Nb12VIn2Ir5Ru10 [#164] by ML-DFT-r2SCAN -> predicted energy gap 0.00 eV
Er3Tm3PC3 [P-6m2] by ML-DFT-r2SCAN (remark: 4f levels left out) -> predicted energy gap 0.00 eV